# Output of a DFT surrogate for materials that may not exist (not simulated directly)

ML-r2SCAN+rVV10 run on (102̄) SrInBr₂Cl surface [P2₁/m] finished: ionisation energy = 6.05 eV
ML-HSE06 hybrid DFT run on amorphous 36.1Al₂O₃·42.2MgO·21.8SiO₂ (remark: a learned potential made the glass) finished: predicted E_gap (incl. tail states) = 5.08 eV
ML-r2SCAN meta-GGA run on CaMgCu₂Si₄O₁₂ [Pc] finished: εs = 7.3
an ML model of the study of adsorption in HSE06 (starting from r2SCAN's structures) run on (001) NpCoNi₃Pt₄C₃ surface [P4/mmm] finished: adsorption energy E_ads of OH calculated with the HSE06 hybrid functional = -0.21 eV